Approximate values from a learned model for materials that may not exist:

amorphous Hf₀.₆₆Mg₀.₁₈Ti₀.₁₂Si₀.₀₄O₁.₈₂ | ML-r²SCAN with HSE06's shift (remark: a learned potential made the glass; this method failed a lab check) | optical constant n at 633 nm: 2.051